Surrogate-model predictions

Calculations on a vacancy on the C sublattice in the first coordination shell of one Y atom in place of a host C atom in 4H-SiC with surrogate HSE06 yield an energy released by the reaction Y_C(0) + v_C(0) → Y_C–v_C(0) of 3.21 eV.
Calculations on a complex of Mn at a site normally held by Ge and the N interstitial at nearest-neighbour separation in alpha-quartz GeO2 in P3121 with ML-estimated HSE06 yield a binding energy in the neutral charge state of 1.29 eV.
Calculations on Mo replacing an In atom next to a Ni_i interstitial in zinc-blende InP with estimated HSE06 yield a binding energy (positive if they attract) (Fermi level at the conduction band's bottom) of 0.38 eV.
With surrogate HSE06, we obtain for a Be atom at an interstitial site next to a K atom at an interstitial site in α-Al2O3 a stabilization energy of the pair in Be_i(+2) + K_i(+1) → Be_i–K_i(+3) of -0.57 eV.
With ML-HSE06, we obtain for the first-neighbour pair formed by the Ca_In substitutional defect and a single N atom replacing O in InGaZnO4 in P2/m (an ordered alloy) a neutral binding energy of 0.51 eV.
Calculations on O occupying one C site directly beside an extra F atom between lattice sites in diamond with ML-HSE06 yield a binding energy (positive if they attract) (between neutral defects) of 5.83 eV.
Calculations on the Cu_i-N_i complex in monoclinic HfO2 with ML-predicted HSE06 yield an energy gain upon Cu_i(+1) + N_i(0) → Cu_i–N_i(+1) of 0.82 eV.
With surrogate HSE06, we obtain for Fe on the Ga site paired with Mo on the Ga site in β-Ga2O3 a binding energy (positive if they attract) (Fe_Ga(0) + Mo_Ga(+3) → Fe_Ga–Mo_Ga(+3)) of -0.03 eV.
With surrogate HSE06, we obtain for one Cu atom in an interstitial position adjacent to Ca occupying one Si site in alpha-quartz SiO2 a Fermi-level-dependent binding energy at mid-gap of 2.92 eV.
With ML-HSE06, we obtain for the Ca-on-Ga substitution with C occupying one Ga site as its nearest neighbour in wurtzite GaN in P63mc a binding energy (positive if they attract) (between neutral defects) of 3.88 eV.
Calculations on a defect pair of vanadium incorporated on the germanium sublattice and manganese at an interstitial site in zincblende Si$_{0.5}$Ge$_{0.5}$ in F$\bar{4}$3m (chemically ordered alloy) with ML-estimated DFT-HSE06 yield an E$_b$ for (vanadium$_\text{Ge}$-Mn$_\text{i}$)$^{0}$ from vanadium$_\text{Ge}^{-}$ + Mn$_\text{i}^{+}$ (isolated defects minus complex) of 1.02 eV.
Calculations on Hf on Cd's site next to Mn on Cd's site in zinc-blende CdTe in F-43m with ML-predicted HSE06 yield a pair binding energy at total charge +2 of 0.17 eV.
Calculations on Sn on the In site beside Ge in place of one In atom in CuAu-I ordered InGaAs2 in P-4m2 (an ordered alloy) with ML-predicted HSE06 yield a binding energy of the complex formed via Ge_In(+1) + Sn_In(+1) → Ge_In–Sn_In(+2) of -0.3 eV.
Calculations on one Co atom in an interstitial position in the first coordination shell of substitutional C on the As site in cubic BAs with ML-HSE06 yield a binding energy of the complex formed via C_As(-1) + Co_i(+1) → C_As–Co_i(0) of 0.96 eV.
Calculations on a nearest-neighbor pair of Sn on the Ti site and Re replacing a Ti atom in rutile TiO2 with ML-HSE06 yield a binding energy (positive if they attract) (Fermi level at mid-gap) of 0.03 eV.
Calculations on the nearest-neighbour configuration of In at a site normally held by Ge and one Cr atom in an interstitial position in α-Ge with ML-HSE06 yield a binding energy, neutral complex from neutral partners of 1.24 eV.
Calculations on a complex of calcium substituting for silicon and hafnium replacing a silicon atom in β-Si3N4 in P63/m with ML-estimated HSE06 yield a binding energy (attraction positive) for Ca_Si(+1) + Hf_Si(0) → Ca_Si–Hf_Si(+1) of 0.47 eV.
Calculations on Al on the Zn sublattice as a nearest neighbour of Ni at an interstitial site in wurtzite ZnO in P63mc with estimated HSE06 yield an equilibrium binding energy at mid-gap of -0.67 eV.
Calculations on the nearest-neighbour pair of the Na_i defect and Ga at a site normally held by In in bixbyite In2O3 in Ia-3 with surrogate HSE06 yield a binding energy with pair and constituents neutral of 0.23 eV.
With ML-HSE06, we obtain for the 1NN complex of Ga on the Al sublattice with one Mn atom in an interstitial position in wurtzite AlN a fixed-charge binding energy (q = +4) of -0.01 eV.
With estimated HSE06, we obtain for Ca occupying one Si site directly beside Se substituting for Si in silicon a binding energy evaluated at mid-gap of 2.4 eV.
With surrogate HSE06, we obtain for a vacancy of Al next to interstitial Li in cubic AlAs a charge-conserving binding energy for v_Al(-3) + Li_i(+1) → v_Al–Li_i(-2) of 1.96 eV.
With estimated HSE06, we obtain for Mg occupying one Ga site directly beside Ba at a site normally held by Ga in cubic GaAs a binding energy (positive if they attract) (Ba_Ga(-1) + Mg_Ga(-1) → Ba_Ga–Mg_Ga(-2)) of -0.19 eV.
Calculations on the Na_B-Sn_B pair in h-BN with ML-estimated HSE06 yield a E_B (neutral) of 3.65 eV.